## Sc2Ag [I4/mmm], neutral V(Sc), Sc-rich conditions
ML-DFT (r2SCAN) results
formation enthalpy: 1.95 eV

## TiTa2Te6 [C2/m], neutral V(Ti), Ti-rich conditions
ML-r2SCAN+rVV10 results
formation enthalpy: 3.02 eV

## Ba3Y2O5F2 [I4/mmm], neutral V(O), O-rich conditions
ML-DFT (r2SCAN) results
formation enthalpy: 6.61 eV

## Dy2W3O12 [Pba2], neutral V(O), O-rich conditions
ML-DFT (r2SCAN) results
formation enthalpy: 5.39 eV